Properties predicted by machine learning for known or invented materials.

With ML-hybrid DFT (HSE06), we obtain for Ag3GaI4 [P2] a predicted band gap of 2.4 eV.
Calculations on zinc neptunium fluoride (ZnNpF6) [P-1, No. 2] with ML-hybrid DFT (HSE06) yield a predicted band gap of 4.0 eV.
With ML-r2SCAN+rVV10, we obtain for La3SiSb3S11 [P21/c, No. 14] an average lattice thermal conductivity κL at 300 K without isotope scattering (Boltzmann transport equation, r2SCAN) of 0.9 W/mK.
Calculations on amorphous C36W23Al19H22 at 2.307 g/cm³ with ML-r2SCAN+rVV10 (remark: a learned potential made the glass) yield an elastic modulus (E) of 193 GPa.